Machine-learning estimates, not calculations

Cmce Bi2TeO6(010) on F-43m ZnS(100) / estimated r²SCAN+rVV10 / interfacial work of separation 1.64 J m⁻²
HfB12(100) with a ZrC(100) overlayer / estimated r²SCAN+rVV10 / interfacial work of separation 3.27 J m⁻²
SrTiO3(100) with a Ta(110) overlayer / estimated r²SCAN+rVV10 (remark: this method failed a lab check: work of separation) / interfacial work of separation 2.93 J m⁻²
Hf2Si(101) with a TiAl3(112) overlayer / estimated r²SCAN+rVV10 / interfacial work of separation 3.13 J m⁻²